# Surrogate-model predictions for possibly hypothetical materials (not calculations)

ML-r2SCAN meta-GGA run on melt-quenched amorphous TiHfS (atomic ratio Ti:Hf:S = 44:30:26) (remark: a learned potential made the glass) finished: static dielectric constant = 17.6
ML-r2SCAN meta-GGA run on melt-quenched amorphous Nb–Si–Sr–Zr–O (12.9 at.% Nb, 11.2 at.% Si, 5.6 at.% Sr, 3.3 at.% Zr and 66.9 at.% O) (remark: a learned potential made the glass) finished: static dielectric constant = 12.5
ML-r2SCAN meta-GGA run on melt-quenched amorphous GeAsSe (atomic ratio Ge:As:Se = 36:36:28) (remark: a learned potential made the glass) finished: static dielectric constant = 17.9
ML-r2SCAN meta-GGA run on melt-quenched amorphous Al–Ba–Mg–B–O (13.5 at.% Al, 13.1 at.% Ba, 12.2 at.% Mg, 6.3 at.% B and 55 at.% O) (remark: a learned potential made the glass) finished: static dielectric constant = 10.5
ML-r2SCAN meta-GGA run on amorphous W82Si18 oxide (remark: a learned potential made the glass) finished: static dielectric constant = 9.7
ML-r2SCAN meta-GGA run on melt-quenched amorphous In–La–Ga–Si–O (33.07 at.% In, 3.59 at.% La, 2.39 at.% Ga, 0.8 at.% Si and 60.16 at.% O) (remark: a learned potential made the glass) finished: static dielectric constant = 16.5
ML-r2SCAN meta-GGA run on amorphous Ba47Mg34Si19 oxynitride with 21% N (remark: a learned potential made the glass) finished: static dielectric constant = 14.8
ML-r2SCAN meta-GGA run on amorphous Hf60Ge19Sr14Ti7 oxide (remark: a learned potential made the glass) finished: static dielectric constant = 15.6
ML-r2SCAN meta-GGA run on melt-quenched amorphous GeTeSe (atomic ratio Ge:Te:Se = 22:17:61) (remark: a learned potential made the glass) finished: static dielectric constant = 10.5
ML-r2SCAN meta-GGA run on melt-quenched amorphous La–Mg–O (26.8 at.% La, 16.5 at.% Mg and 56.7 at.% O) (remark: a learned potential made the glass) finished: static dielectric constant = 22.0
ML-r2SCAN meta-GGA run on melt-quenched amorphous Na–K–Si–O (21.5 at.% Na, 19.4 at.% K, 12.9 at.% Si and 46.2 at.% O) (remark: a learned potential made the glass) finished: static dielectric constant = 7.7
ML-r2SCAN meta-GGA run on melt-quenched amorphous B–Ga–Si–O–N (36.8 at.% B, 3.9 at.% Ga, 3.1 at.% Si, 34.3 at.% O and 21.9 at.% N) (remark: a learned potential made the glass) finished: static dielectric constant = 4.77
ML-r2SCAN meta-GGA run on melt-quenched amorphous Ta–Mg–O–N (27.5 at.% Ta, 9.7 at.% Mg, 31.4 at.% O and 31.4 at.% N) (remark: a learned potential made the glass) finished: static dielectric constant = 22.6
ML-r2SCAN meta-GGA run on amorphous Ti60Cu40 oxide (remark: a learned potential made the glass) finished: static dielectric constant = 25.9
ML-r2SCAN meta-GGA run on amorphous Sn20Ge13Te67 (remark: a learned potential made the glass) finished: static dielectric constant = 38.1
ML-r2SCAN meta-GGA run on amorphous In55Zn39Zr6 oxide (remark: a learned potential made the glass) finished: static dielectric constant = 15.8